Output of a DFT surrogate for materials that may not exist (not calculations).

crystal; space group; theory; estimated absorption onset relative to the band gap [eV]
Al1 Eu1 H1 O9 P2 Rb1; P2₁/c, no. 14; ML-r2SCAN shifted to the HSE06 gap; 0.011